These calculated values have been blurred a little, so none is exact

Task: estimate the approximate DFT-HSE06 result for substitutional Ca on the Ga site paired with substitutional S on the N site in wurtzite GaN.
Answer: binding energy (positive if they attract) (Ca_Ga(0) + S_N(+1) → Ca_Ga–S_N(+1)) 0.31 eV

Task: estimate the approximate DFT-HSE06 result for substitutional Y on the Hf site paired with substitutional Y on the Hf site in HfO$_4$Zr (Pc, No. 7) (ordered alloy).
Answer: binding energy (positive if they attract) (Y_Hf(-1) + Y_Hf(-1) → Y_Hf–Y_Hf(-2)) 0.07 eV

Task: estimate the approximate DFT-HSE06 result for Ga on the Zn site paired with Ga on the Zn site in GaInO$_4$Zn (P2/m, No. 10) (ordered alloy).
Answer: binding energy (positive if they attract) (Ga_Zn(+1) + Ga_Zn(+1) → Ga_Zn–Ga_Zn(+2)) -0.32 eV

Q: What does approximate DFT-HSE06 give for substitutional C on the B site paired with substitutional S on the N site in c-BN (remark: C_B–S_N(-2) can rearrange into a lower defect; C_B–S_N(-2) has rearranged away from the named sites; C_B–S_N can rearrange into a lower defect)?
A: The binding energy (positive if they attract) (C_B(-1) + S_N(+1) + 2 e⁻ → C_B–S_N(-2)) is 1.75 eV.

Q: What does approximate DFT-HSE06 give for substitutional Ge on the Si site paired with substitutional Mg on the Si site in β-N$_4$Si$_3$ (remark: Ge_Si–Mg_Si(-4) has rearranged away from the named sites; some electrons of Ge_Si–Mg_Si(-4) may be the host's own; Ge_Si–Mg_Si(-4) may not be converged)?
A: The binding energy (positive if they attract) (Ge_Si(-2) + Mg_Si(-2) → Ge_Si–Mg_Si(-4)) is -1.46 eV.

Q: What does approximate DFT-HSE06 give for Mg on Ga's site next to interstitial H in zinc-blende GaAs (F-43m)?
A: The binding energy (positive if they attract) (Mg_Ga(-1) + H_i(-1) → Mg_Ga–H_i(-2)) is -0.49 eV.

Task: estimate the approximate DFT-HSE06 result for substitutional Ge on the Y site paired with substitutional N on the O site in cubic O$_3$Y$_2$ (remark: some electrons of Ge_Y–N_O(-3) may be the host's own; some electrons of Ge_Y(-2) may be the host's own).
Answer: binding energy (positive if they attract) (Ge_Y(-2) + N_O(-1) → Ge_Y–N_O(-3)) 0.12 eV

Q: What does approximate DFT-HSE06 give for substitutional As on the Si site paired with a C self-interstitial in 4H-CSi?
A: The binding energy (positive if they attract) (As_Si(+1) + C_i(-2) → As_Si–C_i(-1)) is 1.42 eV.

Task: estimate the approximate DFT-HSE06 result for a substitutional B impurity paired with a substitutional Pt impurity in c-Si.
Answer: binding energy (positive if they attract) (Fermi level at the valence band's top) 0.58 eV

Q: What does approximate DFT-HSE06 give for substitutional F on the O site paired with a H interstitial defect in hafnon (HfO$_4$Si)?
A: The binding energy (positive if they attract) (F_O(+1) + H_i(-1) → F_O–H_i(0)) is 1.33 eV.

Task: estimate the approximate DFT-HSE06 result for substitutional La on the Hf site paired with a Li interstitial defect in monoclinic HfO$_2$.
Answer: binding energy (positive if they attract) (La_Hf(-1) + Li_i(+1) → La_Hf–Li_i(0)) 0.02 eV

Task: estimate the approximate DFT-HSE06 result for substitutional Na on the Ca site paired with a F self-interstitial in fluorite CaF$_2$ (remark: the host may rearrange around F_i(+1)).
Answer: binding energy (positive if they attract) (Fermi level at the host's own trapped hole's level) 0.32 eV